Y substituting for Cd in Cd3BeTe4 (P-43m, No. 215) (optimal growth conditions for forming the defect) was studied in ML-r2SCAN+rVV10 with HSE06 band edges (remark: further charges may be stable), where its defect formation energy with EF halfway between the VBM and CBM equals 1.36 eV.